ML estimates

Compound, Symmetry, Method, Imaginary part of the dielectric constant due to interband transitions at 5 eV
Ag5Zn2In2, P-1, ML-DFT (r2SCAN), 2.73
BaLa2Ir, R-3m, ML-DFT (r2SCAN), 4.67
La6Te8Y, "Fm-3m, #225", ML-r2SCAN+rVV10, 9.5
AlPdSc, "Pnma, #62", ML-DFT (r2SCAN), 7.72
Co2Ga9La4Sc6Si6Zr3, "Cmmm, #65", ML-DFT (r2SCAN), 9.8
AgCa2Pd, "P4/mmm, #123", ML-DFT (r2SCAN), 3.50
Y2NiRu3, R-3m, ML-DFT (r2SCAN), 7.90
SSbScSn, "C2/m, #12", ML-r2SCAN+rVV10, 8.05